indium monoselenide (0001) [P6_3/mmc] with a nickel disilicide (111) overlayer / ML-r²SCAN+rVV10 (remark: this method failed a lab check) / ideal work of separation 0.32 J/m^2